## SrPbHf2O6 (space group R3)
ML-r²SCAN+U and HSE06 results
optical dielectric constant: 4.52

## LiYCl4 (space group I41/a)
ML-HSE results
optical dielectric constant: 3.12

## Cs2Ge2O3 (space group I213)
ML-r²SCAN results
r2SCAN-calculated ε_inf: 3.70

## Ga2TiO5 (space group Amm2)
ML-r²SCAN results
r2SCAN-calculated ε_inf: 4.32

## K6Mn5InBr18 (space group P-1)
ML-r²SCAN results
r2SCAN-calculated ε_inf: 3.30

## Mg32BeV7O40 (space group P4/m)
ML-HSE results
optical dielectric constant: 3.33

## BaLaRhO4 (space group I4mm)
ML-HSE results
optical dielectric constant: 5.51

## Sr3AcH9 (space group Pm-3m)
ML-r²SCAN results
r2SCAN-calculated ε_inf: 4.41

## Sr2Sn3O8 (space group Fm-3m)
ML-r²SCAN results
optical dielectric constant: 3.39

## Tb3DySb4O16 (space group C2)
ML-r²SCAN results
r2SCAN-calculated ε_inf: 3.98

## CdIn2GeN4 (space group I-42m)
ML-r²SCAN results
optical dielectric constant: 7.60

## CaZrN2 (space group R-3m)
ML-r²SCAN results
optical dielectric constant: 8.5

## Ba4Zr3Sn3PbO18 (space group I4mm)
ML-r²SCANh results
optical dielectric constant: 4.29

## Na2SrGeO4 (space group Pc)
ML-HSE06, on the structure from r²SCAN results
optical dielectric constant: 2.63

## Cu3MgMn4O12 (space group C2/m)
ML-HSE results
optical dielectric constant: 6.42

## SbOF3 (space group P1)
ML-r²SCAN and r²SCAN+rVV10 results
optical dielectric constant: 2.56

## Li2AlF5 (space group Cmcm)
ML-HSE results
optical dielectric constant: 1.87

## HoTaO4 (space group C2/c)
ML-r²SCAN results
optical dielectric constant: 4.33

## K3ScSi2O6F2 (space group P-3m1)
ML-r²SCAN results
optical dielectric constant: 2.60

## CuBe2TlS4 (space group I-4)
ML-r²SCAN results
r2SCAN-calculated ε_inf: 7.78

## barium carbonate (space group R3m)
ML-HSE results
optical dielectric constant: 2.68

## PbPoO3 (space group Cc)
ML-r²SCAN results
optical dielectric constant: 5.55

## MnV2TeO7 (space group P-1)
ML-r²SCAN+U and HSE06 results
optical dielectric constant: 4.37

## BaRa2As2S8 (space group C2/c)
ML-r²SCAN results
r2SCAN-calculated ε_inf: 4.78

## Eu3Gd(PO4)4 (space group C2/m)
ML-r²SCAN results
optical dielectric constant: 3.65

## LiAlSiO4·H2O (space group Pna21)
ML-r²SCAN and HSE06 results
optical dielectric constant: 2.26

## RbLiHgF6 (space group P312)
ML-HSE06, on the structure from r²SCAN results
optical dielectric constant: 2.37

## PbP (space group C2/m)
ML-r²SCAN results
r2SCAN-calculated ε_inf: 16.0

## K2SiIrPbO7 (space group P21/c)
ML-r²SCAN results
optical dielectric constant: 5.41

## Sr2CuYO3S (space group P4/nmm)
ML-r²SCAN results
optical dielectric constant: 4.73

## La6TbScO12 (space group R-3)
ML-HSE results
optical dielectric constant: 3.79

## Cu2BaTe2 (space group P-3m1)
ML-r²SCAN results
r2SCAN-calculated ε_inf: 9.4